Task: estimate the ML-r2SCAN shifted to the HSE06 gap result for LiTlNd2Mo4O16 (space group R-3c).
Answer: photon energy hν at the 1 per micron onset of direct absorption 4.56 eV

Q: What does ML-r2SCAN+rVV10 shifted to the HSE06 gap give for LaMgAuSe3 (space group P2_1/m, no. 11)?
A: The photon energy hν at the 1 per micron onset of direct absorption is 0.89 eV.

Task: estimate the ML-r2SCAN shifted to the HSE06 gap result for Ca5Y4Os3O18 (space group Pc, no. 7).
Answer: photon energy hν at the 1 per micron onset of direct absorption 2.11 eV

Task: estimate the ML-r2SCAN+rVV10 shifted to the HSE06 gap result for Pb2SnS3 (space group C222, no. 21).
Answer: photon energy hν at the 1 per micron onset of direct absorption 1.03 eV